Sr3P4 [Fdd2], B replacing P (BP), growth conditions giving the lowest defect formation energy by ML-r²SCAN+rVV10 with HSE06 band edges (remark: further charges may be stable) → energy of defect formation with the Fermi level at the gap centre 2.63 eV